Estimated by a model fitted to DFT

Crystal & Case & Theory & Reaction energy gain for Cu_i(+1) + N_i(0) → Cu_i–N_i(+1) [eV] \\
\hline
monoclinic HfO2 & Cu_i defect immediately neighbouring the N interstitial & ML-estimated HSE06 & 0.82 \\